Approximate values from a learned model for materials that may not exist.

* Ba-Ca-Sn compound BaCaSn (Pnma), temperature: 300: ML-r2SCAN mean κ_lat at 300 K with no phonon–isotope scattering (r2SCAN phonon BTE) 1.7 W m⁻¹ K⁻¹
* Cd3 S2 Te1 (Cmc21), T/K = 300: ML-r2SCAN+rVV10 kL (no isotope scattering) 4 W m⁻¹ K⁻¹